Neither calculated nor measured, every value below is a machine-learned model's estimate of what the named method would find. Some random noise has been added.

Question: For the Na interstitial placed at the amorphous Ho2Si2O7-on-Si(001) interface (remark: an idealized interface; a learned potential made the glass), what is the interfacial segregation energy in ML-estimated r2SCAN? Answer: -3.97 eV.
Note that the ML-estimated HSE06 pair binding strength (energy by which the neutral pair lies below its separate neutral constituents) for the Ag_Ge substitutional defect as a nearest neighbour of a single Zn atom replacing Si in SiGe (F-43m) is about 0.85 eV.
Method: ML-estimated r2SCAN+rVV10; property: film-substrate work of separation (including relaxation, with the impurity remaining on the surface where it is more stable); structure: Cr(110) on rock salt-type NbN(001) with 6.9e14 atoms/cm² of B between them (remark: this method has passed no lab check, and failed one on pairs that react); value: 3.6 J/m².
The ML-estimated r2SCAN value of the dopant segregation energy (best interface site relative to the semiconductor interior, negative if the interface is preferred) for the Zn_i defect at the plane of contact between YPd3 and Si(001) (remark: an idealized interface) is about -2.1 eV.
In the ML-estimated r2SCAN description of the Ge-on-Si substitution placed at the Ti5Sn3 (relaxed from COD 1541129)-on-Si(001) interface (remark: an idealized interface), the interfacial segregation energy is 0.2 eV.
In ML-estimated HSE06, the binding energy (energy released when two neutral defects form a neutral pair) associated with the first-neighbour pair formed by the Nb_i defect and one Ti atom in an interstitial position in GeO2 (P42/mnm) is 0.6 eV.
Result for one Co atom in an interstitial position at the interface of Ge(111) with an overlayer of TaPd3 (remark: an idealized interface), ML-estimated r2SCAN level, solute segregation energy (energy with the dopant at its preferred interface site less that with it in the semiconductor): about -2.81 eV.
The ML-estimated HSE06 result for the binding energy of the first-neighbour pair formed by an extra C atom between lattice sites and As on the Cu sublattice in Cu2O (Pn-3m) (remark: all defects neutral) is 0.98 eV.
Within the ML-estimated HSE06 approximation, the pairing energy (isolated neutral defects minus neutral pair, positive if bound) for germanium containing the Li_Ge substitutional defect and Bi substituting for Ge as nearest neighbours takes the value about 1.7 eV.
We consider Ca at a site normally held by Mo and the Nb_i defect side by side in bulk 2H-MoS2, for which the ML-estimated HSE06 binding energy (energy released when two neutral defects form a neutral pair) is 2.22 eV.
